Estimates for ideal, clean interfaces

W(110) [Im-3m]/YPt2(111) [Fd-3m] junction by ML-predicted r2SCAN+rVV10 => work of separation 4.6 J/m²
P63/mmc MoSe2(0001) on R-3m NaYS2(0001) by ML-predicted r2SCAN+rVV10 => work of separation 0.3 J/m²